Machine-learning estimates, not calculations

PbTe(110) on a ScAuSn(110) substrate was studied in ML-estimated r2SCAN+rVV10, where its work of separation equals 1.64 J/m2.